Formula  Space group  Method  Predicted electronic band gap [eV]
K6SrSi4O12  C2/m  ML-HSE06  5.77
Cl$_6$NaRb$_2$Sb  Fm$\bar{3}$m  ML-HSE06  3.87